Surrogate-model predictions

{"compound": "monoclinic TaSe3 (10-1)/cubic LaTe (100) interface", "method": "ML-predicted r²SCAN+rVV10", "work of separation [J/m²]": 1.12}
{"compound": "hexagonal Pt2B (0001)/trigonal SrGeTeO6 (0001) interface", "method": "ML-predicted r²SCAN+rVV10", "remark": "this method failed a lab check: work of separation", "work of separation [J/m²]": 0.71}
{"compound": "tetragonal MnPd (101)/tetragonal NdOCl (001) interface", "method": "ML-predicted r²SCAN+rVV10", "remark": "this method failed a lab check: work of separation", "work of separation [J/m²]": 0.6}
{"compound": "P-3m1 Co2AlSi2(0001) on Cmcm Pd3Te2(110)", "method": "ML-predicted r²SCAN+rVV10", "work of separation [J/m²]": 2.62}
{"compound": "Fm-3m Al(100) on P42/mnm MgF2(101)", "method": "ML-predicted r²SCAN+rVV10", "remark": "this method failed a lab check: work of separation", "work of separation [J/m²]": 0.35}
{"compound": "Ir(111) on TiSi2(111) (C54 structure)", "method": "ML-predicted r²SCAN+rVV10", "remark": "this method has passed no lab check, and failed one on pairs that react", "work of separation [J/m²]": 4.18}
{"compound": "cubic Si (111)/tetragonal Ca2ZnN2 (110) interface", "method": "ML-predicted r²SCAN+rVV10", "work of separation [J/m²]": 2.44}
{"compound": "cubic Nb (100)/trigonal SiO2 (01-11) interface", "method": "ML-predicted r²SCAN+rVV10", "remark": "this method failed a lab check: work of separation", "work of separation [J/m²]": 2.74}
{"compound": "tetragonal NbP (001)/cubic YNiBi (110) interface", "method": "ML-predicted r²SCAN+rVV10", "remark": "this method failed a lab check: work of separation", "work of separation [J/m²]": 2.85}
{"compound": "cubic Ti2C (100)/cubic TaIr3 (100) interface", "method": "ML-predicted r²SCAN+rVV10", "work of separation [J/m²]": 4.83}
{"compound": "tetragonal Ni3P (101)/orthorhombic TiGe2 (001) interface", "method": "ML-predicted r²SCAN+rVV10", "work of separation [J/m²]": 3.16}
{"compound": "cubic TiIr3 (110)/hexagonal Sr (0001) interface", "method": "ML-predicted r²SCAN+rVV10", "work of separation [J/m²]": 3}